Machine-learning estimates, not calculations

## CaF2 in Fm-3m, Ni at a Ca site paired with Sc at a Ca site
ML-estimated HSE06 results
pair binding energy at total charge -3: 0.05 eV

## wurtzite AlN in P63mc, C on the N sublattice and one Cr atom in an interstitial position side by side
ML-estimated HSE06 results
binding energy (positive if they attract) (C_N(-1) + Cr_i(+1) → C_N–Cr_i(0)): 1.29 eV

## Al2O3 in C2/m, Lu atom at an interstitial site with charge +3, θ-phase
ML-predicted HSE06 results
migration barrier: 1.42 eV

## ZrO2, +3 state of Al atom at an interstitial site, tetragonal
estimated r2SCAN results
migration energy: 2.23 eV

## rhombohedral LaAlO3, Mo on La's site next to Si on La's site
surrogate HSE06 results
energy gain upon Mo_La(-1) + Si_La(-1) → Mo_La–Si_La(-2): 0.86 eV

## ZnS, interstitial Hf atoms with charge +4, zinc-blende
ML-r2SCAN results
migration barrier: 1.71 eV

## GeO2 in P42/mnm, 0 state of Mo atom at an interstitial site, rutile
ML-predicted HSE06 results
migration energy: 1.49 eV

## cubic Y2O3 in Ia-3, complex of Ca substituting for Y and P replacing an O atom
estimated HSE06 results
pair binding energy at total charge -2: -0.18 eV